formula	method	remark	work of separation [J/m2]
CoAl(110) on RuO2(101) (rutile structure)	ML-r²SCAN+rVV10	this method failed a lab check	3.08
La(001) on B-ended ReB2(0001) (rhenium diboride structure)	ML-r²SCAN+rVV10	this method failed a lab check	3.18
Ba (110)–anatase-type TiO$_2$ (101) interface	ML-r²SCAN+rVV10	this method failed a lab check	1.72
CuAu(101) on TiSi2(111) (C54 structure)	ML-r²SCAN+rVV10	this method failed a lab check	2.35
Cu$_3$Au (111)–Al-terminated Ti$_2$AlC (0001) interface	ML-r²SCAN+rVV10	this method failed a lab check	3.07
Ca (111)–Nb-terminated NbB$_2$ (0001) interface	ML-r²SCAN+rVV10	this method failed a lab check	2.32
TiN(001) on HfO2(001) (baddeleyite structure)	ML-r²SCAN+rVV10	this method failed a lab check	1.40
V (110)–HfSiO$_4$ (100) interface	ML-r²SCAN+rVV10	this method failed a lab check	1.78
AgMg (110)–Ta-terminated Ta$_2$N (0001) interface	ML-r²SCAN+rVV10	this method failed a lab check	3.26
In (101)–RuSi (110) interface	ML-r²SCAN+rVV10	this method failed a lab check	1.79
TiAl (101)–TaSi$_2$ (0001) interface	ML-r²SCAN+rVV10	this method failed a lab check	4.12
Cd (0001)–MoO$_2$ ($\bar{1}$01) interface	ML-r²SCAN+rVV10	this method failed a lab check	0.61
CuPd(110) on Ti-ended Ti2SC(0001) (211 MAX structure)	ML-r²SCAN+rVV10	this method failed a lab check	4.65
Au (111)–Si-terminated Mo$_5$Si$_3$ (110) interface	ML-r²SCAN+rVV10	this method failed a lab check	2.35
Ir (111)–MoC (10$\bar{1}$0) interface	ML-r²SCAN+rVV10	this method failed a lab check	5.09
K (110)–TaN-terminated ε-TaN-type TaN (0001) interface	ML-r²SCAN+rVV10	this method failed a lab check	1.45
Nb (110)–Y$_2$SiO$_5$ ($\bar{1}$11) interface	ML-r²SCAN+rVV10	this method failed a lab check	1.51
Os (0001)–LiCl (001) interface	ML-r²SCAN+rVV10	this method failed a lab check	0.46
Pt(111) on HfSi(111) (FeB structure)	ML-r²SCAN+rVV10	this method failed a lab check	4.75
Ir (111)–Ta$_2$C (0001) interface	ML-r²SCAN+rVV10	this method failed a lab check	6.51
Ta (110)–VSi-terminated V$_3$Si (001) interface	ML-r²SCAN+rVV10	this method failed a lab check	4.82
Fe (110)–B-terminated HfB$_2$ (0001) interface	ML-r²SCAN+rVV10	this method failed a lab check	5.55
Cd (0001)–WO$_3$ (001) interface	ML-r²SCAN+rVV10	this method failed a lab check	0.62
Sc (0001)–polar orthorhombic hafnia-type ZrO$_2$ (110) interface	ML-r²SCAN+rVV10	this method failed a lab check	2.51
CuZn (110)–corundum-type In$_2$O$_3$ (0001) interface	ML-r²SCAN+rVV10	this method failed a lab check	1.35
Cd (0001)–BiOCl (001) interface	ML-r²SCAN+rVV10	this method failed a lab check	0.32
K (110)–polar orthorhombic hafnia-type ZrO$_2$ (100) interface	ML-r²SCAN+rVV10	this method failed a lab check	0.61
Ni(001) on MgB2(10−11) (aluminium diboride structure)	ML-r²SCAN+rVV10	this method failed a lab check	3.80
Rh (111)–NbN (110) interface	ML-r²SCAN+rVV10	this method failed a lab check	4.21
Na (110)–LaInO$_3$ (100) interface	ML-r²SCAN+rVV10	this method failed a lab check	1.10
Os (0001)–tungsten carbide-type TaN (10$\bar{1}$0) interface	ML-r²SCAN+rVV10	this method failed a lab check	2.98
CuZn (110)–SrMoO$_3$ (110) interface	ML-r²SCAN+rVV10	this method failed a lab check	1.38